Estimated by a model fitted to DFT

{"compound": "aluminium nitride (AlN)", "system": "(Sn_Al + Nb_Al) complex", "method": "ML-estimated hybrid DFT (HSE06)", "remark": "shallow levels aren't counted", "(+1/0) donor level above the valence band [eV]": 4}
{"compound": "quartz (silicon(IV) oxide)", "space_group": "#154", "system": "(O_Si + Cu_Si) complex", "method": "estimated hybrid DFT (HSE06)", "remark": "shallow levels aren't counted", "(+1/0) donor level above the valence band [eV]": 1.38}
{"compound": "monoclinic zirconium(IV) oxide", "space_group": "#14", "system": "(Zn_Zr + Nb_Zr) complex", "method": "surrogate hybrid DFT (HSE06)", "remark": "shallow levels aren't counted", "(−2/−3) triple acceptor level above the valence band [eV]": 4.82}
{"compound": "hafnium(IV) oxide (HfO₂)", "space_group": "#29", "system": "(Sc_Hf + As_O) complex", "method": "estimated hybrid DFT (HSE06)", "remark": "shallow levels aren't counted", "(+6/+4) transition level above the valence band [eV]": 1.18}
{"compound": "θ-aluminum(III) oxide", "space_group": "#12", "system": "complex formed by an interstitial vanadium atom and substitutional C on the O site", "method": "estimated hybrid DFT (HSE06)", "remark": "shallow levels aren't counted", "(+1/0) donor level above the valence band [eV]": 3.56}
{"compound": "4H-carborundum", "space_group": "#186", "system": "(Niᵢ + Crᵢ) complex", "method": "surrogate hybrid DFT (HSE06)", "remark": "shallow levels aren't counted", "(0/−1) acceptor level above the valence band [eV]": 3.02}
{"compound": "zincblende SiGe", "space_group": "#216", "system": "(Ca_Si + B_Si) complex, ordered arrangement of the alloy atoms", "method": "surrogate hybrid DFT (HSE06)", "remark": "shallow levels aren't counted", "(0/−1) acceptor level above the valence band [eV]": 0.18}
{"compound": "hexagonal boron nitride", "system": "(Y_B + O_N) complex", "method": "surrogate hybrid DFT (HSE06)", "remark": "shallow levels aren't counted", "(+1/0) donor level above the valence band [eV]": 3.75}